Ba3Pd7Au2 (space group I4/mmm) by ML-r2SCAN → shear elastic modulus 28.1 GPa
YScO3 (space group Pnma, #62), Y vacancy diffusion, ion charge: 3, path: the easiest by ML-r2SCAN on a learned potential's paths → Em 3.36 eV
ZrTiW2N5 (space group Amm2) by ML-r2SCAN → shear elastic modulus 164 GPa
TlPdSe (space group Pnma, #62) by ML-r2SCAN → plasma frequency ωp 2.21 eV
Hg0.4375Cd0.1875Mg0.375Te/Hg0.6875Cd0.3125Te on CdTe(110) by ML-HSE06+SOC (remark: this method failed a lab check) → valence band offset of the first layer with respect to the second layer -0.35 eV
LiSn2O3(OH)3 (space group Cm, #8), Sn vacancy diffusion, ion charge: 2, path: the easiest by ML-HSE06 on a learned potential's paths → Em 1.88 eV
Ti2Mo13 (space group P-1, #2), neutral vacancy on the Mo sublattice, Mo-rich regime by ML-r2SCAN → formation energy E_f 3.13 eV
BiAlxSc1−xO3 (x = 0.5)/SrSnxTi1−xO3 (x = 0.75), strained to BiAl0.5Sc0.5O3 (001) by an ML model of a dielectric-dependent hybrid+SOC (remark: this method failed a lab check) → conduction band offset of the second layer with respect to the first layer 0.72 eV
MoRh3/SiGe(110) by ML-r2SCAN → energy per unit interface area -0.54 J/m²
ZnV2O6 (space group C2/m, #12), N replacing O, in the growth environment that most promotes this defect by ML-r2SCAN with HSE06 band edges (remark: further charges may be stable) → defect formation energy with EF halfway between the VBM and CBM 3.69 eV
β-Al0.25In0.25Ga1.5O3/β-(AlxGa1−x)2O3 (x = 0.375), strained to β-In0.25Ga1.75O3 (001) by an ML model of a dielectric-dependent hybrid+SOC (remark: this method failed a lab check) → valence band offset of the first layer with respect to the second layer 0.04 eV
Sc(0001)–KBr(001) interface by ML-r2SCAN+rVV10 (remark: this method failed a lab check) → work of separation (WoS) 0.43 J/m²
amorphous Co52Hf30Si18 oxide by ML-r2SCAN+rVV10 (remark: a learned potential made the glass) → density (d) 6.33 g/cc
P3121 BaZnO2(10-10) on Pnnm OsSb2(010) by ML-r2SCAN+rVV10 with HSE06 band edges → valence band offset of the film with respect to the substrate -1.66 eV
amorphous Al59Fe41 oxide by ML-r2SCAN (remark: a learned potential made the glass) → εs 11.1
β-Ga2O3/β-Al1.25In0.5Ga0.25O3, strained to β-AlGaO3 (−201) by an ML model of a dielectric-dependent hybrid+SOC (remark: this method failed a lab check) → valence band offset of the first layer with respect to the second layer -0.17 eV